Task: estimate the ML-r2SCAN+rVV10 with HSE06 band edges result for P63/mmc Hf(0001) on P63/mmc Li3P(10-10) (remark: this method failed a lab check).
Answer: electron barrier height -0.29 eV

Q: What does ML-r2SCAN+rVV10 with HSE06 band edges give for P63/mmc CuS(0001) on F-43m GaN(111)A (remark: this method failed a lab check)?
A: The electron barrier height is 0.83 eV.

Task: estimate the ML-r2SCAN+rVV10 with HSE06 band edges result for the Nb$_{3}$Au(110)/Bi$_{2}$MgO$_{6}$(100) contact, coincidence cell 2 (remark: this method failed a lab check).
Answer: electron barrier height -1.05 eV

Q: What does ML-r2SCAN+rVV10 with HSE06 band edges give for P-62m TaN(11-20) on R-3m RbYS2(10-14) (remark: this method failed a lab check)?
A: The electron barrier height is 2.30 eV.

Task: estimate the ML-r2SCAN+rVV10 with HSE06 band edges result for the ScNi$_{2}$(100)/Sr$_{4}$As$_{2}$O(001) contact (remark: this method failed a lab check).
Answer: electron barrier height 0.22 eV

Task: estimate the ML-r2SCAN+rVV10 with HSE06 band edges result for the AuSn(10$\bar{1}$0)/Ca$_{3}$PN(110) contact (remark: this method failed a lab check).
Answer: electron barrier height 1.26 eV

Task: estimate the ML-r2SCAN+rVV10 with HSE06 band edges result for the hexagonal Co(10$\bar{1}$1)/Cu$_{3}$VS$_{4}$(110) contact (remark: this method failed a lab check).
Answer: electron barrier height 0.68 eV

Task: estimate the ML-r2SCAN+rVV10 with HSE06 band edges result for P42/nmc Nb4O5(100) on P212121 Ag2SiO3(011) (remark: this method failed a lab check).
Answer: electron barrier height 0.18 eV

Task: estimate the ML-r2SCAN+rVV10 with HSE06 band edges result for the Ta(111)/SrCu$_{2}$O$_{2}$(100) contact (remark: this method failed a lab check).
Answer: electron barrier height 1.01 eV

Q: What does ML-r2SCAN+rVV10 with HSE06 band edges give for Cmcm CrB(010) on Fm-3m HfO2(110) (remark: this method failed a lab check)?
A: The electron barrier height is 1.80 eV.

Task: estimate the ML-r2SCAN+rVV10 with HSE06 band edges result for I4/mmm Hf3Te2(001) on P-3m1 Ge2Sb2Te5(0001) (remark: this method failed a lab check).
Answer: electron barrier height 0.00 eV

Task: estimate the ML-r2SCAN+rVV10 with HSE06 band edges result for the Ni$_{3}$Ge(110)/BaSnO$_{3}$(110) contact (remark: this method failed a lab check).
Answer: electron barrier height -0.30 eV